Values estimated by a neural network for possibly hypothetical materials (not simulated directly):

With ML-r²SCAN, we obtain for tetragonal NdGaN2 [I-42d] an ion-clamped dielectric constant of 7.29. Calculations on Mn2VS3 [R32] with ML-GW (G0W0 from HSE06) yield an estimated bandgap of 2.17 eV. With ML-r²SCAN+rVV10 with HSE06 band edges, we obtain for the I-43m Li3NbO4(100)/P4/nmm PrOCl(001) interface (remark: 4f levels left out) a band offset VBM(Li3NbO4) − VBM(PrOCl) of 0.66 eV. Calculations on the I4mm BaSrTi2O6(110) [perovskite (100)]/P4_2/mnm TiO2(110) interface with ML-r²SCAN+rVV10 with HSE06 band edges yield a band offset VBM(BaSrTi2O6) − VBM(TiO2) of 0.08 eV.